Estimates for ideal, clean interfaces

When I4/mmm Sr2TiO4(001) on Pm-3m KMgH3(110) is calculated with ML-estimated r2SCAN+rVV10, the W_sep is 0.46 J m-2.